Note: every value here is a machine-learned estimate of the named method's result; none was calculated or measured. Some random noise has been added.

The ML-estimated HSE06 pair binding strength (energy by which the neutral pair lies below its separate neutral constituents) for Ru substituting for Si adjacent to the Ag-on-Si substitution in SiGe is about 0.7 eV.
Turning to La occupying one Ge site directly beside Cu at a site normally held by Si in SiGe, ordered as zinc blende (the real alloy is random), the ML-estimated HSE06 pair binding energy (energy of the isolated neutral defects minus that of the neutral pair) amounts to 2.36 eV.
In ML-estimated HSE06, the total cluster binding energy associated with a complex of one vacancy and one S and three Ge on adjoining lattice sites in silicon (remark: all defects neutral) is 4.2 eV.
The value we adopt for the ML-estimated HSE06 full dissociation energy (cost of separating the cluster into a vacancy and individual dopants, all neutral) of the Bi2BV cluster in germanium is 3.58 eV.
In the ML-estimated HSE06 description of the Mn_Ge substitutional defect next to In substituting for Ge in SiGe (F-43m), the neutral-pair binding energy (positive when the pair is more stable than its separate neutral parts) is about 0.8 eV.
The table lists the ML-estimated HSE06 neutral-interstitial binding energy for the Ti_i defect attached to a vacant site bordered by two Sn in substitutional positions in Ge as 2.5 eV.
ML-estimated HSE06 | the nearest-neighbour configuration of Pt at a site normally held by Ge and Ba on the Ge sublattice in SiGe, ordered as zinc blende (the real alloy is random) | binding energy (energy released when two neutral defects form a neutral pair) | 1.1 eV
Here the binding energy of the added interstitial for interstitial Zr bound to a cluster of four Ge substituted next to a vacancy in Si (Fd-3m) (remark: all defects neutral) is given by ML-estimated HSE06 as 2.84 eV.
Note on the defect in germanium made by adding an interstitial Au atom to a cluster of two Se substituted next to a vacancy: sequential binding energy (energy with which the preformed neutral cluster holds one further neutral interstitial) with ML-estimated HSE06 is 3.12 eV.
For the neutral binding energy (referenced to the two isolated neutral defects, positive if pairing is favoured) for SiGe, ordered as zinc blende (the real alloy is random) containing the W-on-Ge substitution and interstitial Ru as nearest neighbours, the ML-estimated HSE06 value is 1.51 eV.
